Surrogate-model predictions

{"formula": "monoclinic HfO2", "case": "As at a Hf site paired with a N interstitial", "xc": "ML-predicted HSE06", "stabilization energy of the pair in As_Hf(-3) + N_i(-3) → As_Hf–N_i(-6) [eV]": -1.03}
{"formula": "rhombohedral lanthanum aluminate", "case": "migration of the vanadium interstitial, q = +5", "xc": "ML-predicted r2SCAN", "migration barrier [eV]": 2.54}
{"formula": "β-Si3N4", "case": "nearest-neighbour configuration of the P-on-Si substitution and one In atom in place of a host Si atom", "xc": "ML-HSE06", "binding energy (positive if they attract) (In_Si(0) + P_Si(+1) → In_Si–P_Si(+1)) [eV]": 0.38}
{"formula": "wurtzite AlN", "sg": "P63mc", "case": "Mo_Al substitutional defect directly beside Li substituting for Al", "xc": "estimated HSE06", "complex binding energy with E_F at the conduction band's bottom [eV]": -0.67}
{"formula": "α-Ge", "case": "nearest-neighbour configuration of a single Sb atom replacing Ge and a single Cu interstitial", "xc": "ML-estimated HSE06", "stabilization energy of the pair in Sb_Ge(+1) + Cu_i(+1) → Sb_Ge–Cu_i(+2) [eV]": -0.32}
{"formula": "corundum (Al2O3)", "case": "Li replacing an Al atom next to an O atom at an interstitial site", "xc": "estimated HSE06", "binding energy (positive if they attract) (between neutral defects) [eV]": 2.15}
{"formula": "wurtzite BeO", "case": "Mg_Be-Nb_Be complex", "xc": "ML-predicted HSE06", "binding energy (positive if they attract) (Mg_Be(0) + Nb_Be(+2) → Mg_Be–Nb_Be(+2)) [eV]": 0.1}
{"formula": "silicon", "case": "complex of Fe at an interstitial site and Co at an interstitial site at nearest-neighbour separation", "xc": "ML-estimated HSE06", "reaction energy gain for Co_i(+1) + Fe_i(+1) → Co_i–Fe_i(+2) [eV]": -0.18}
{"formula": "Y2O3", "sg": "Ia-3", "case": "interstitial F atom carrying total charge +1, bixbyite", "xc": "ML-HSE06", "migration barrier [eV]": 2.41}
{"formula": "rock-salt MgO", "case": "first-neighbour pair formed by the F-on-O substitution and a vacancy on the O sublattice", "xc": "ML-HSE06", "energy gain upon F_O(+1) + v_O(0) → F_O–v_O(+1) [eV]": 0.05}
{"formula": "beta-Ga2O3", "sg": "C2/m", "case": "single Li interstitial next to B occupying one Ga site", "xc": "ML-HSE06", "binding energy, neutral complex from neutral partners [eV]": 0.5}
{"formula": "2H-WSe2", "case": "extra, interstitial Co atom beside a Li_W substitution", "xc": "surrogate HSE06", "remark": "shallow levels aren't counted", "transition level above valence band (-2/-3) [eV]": 1.42}
{"formula": "HfSiO4", "sg": "I41/amd", "case": "Cd_Si-Cu_i pair", "xc": "surrogate HSE06", "binding energy (positive if they attract) (Cd_Si(0) + Cu_i(+2) → Cd_Si–Cu_i(+2)) [eV]": 1.21}
{"formula": "C", "sg": "Fd-3m", "case": "As_i [+1], diamond-cubic", "xc": "ML-predicted HSE06", "rate-limiting migration barrier [eV]": 4.29}
{"formula": "hexagonal La2O3", "case": "complex of a Br atom occupying an O site and a C_O substitution", "xc": "ML-HSE06", "remark": "shallow levels aren't counted", "transition level below conduction band (+5/+3) [eV]": 2.59}
{"formula": "hexagonal GaN", "case": "Li-on-Ga substitution as a nearest neighbour of a single C interstitial", "xc": "surrogate HSE06", "binding energy (positive if they attract) (Li_Ga(-1) + C_i(+1) → Li_Ga–C_i(0)) [eV]": 3.59}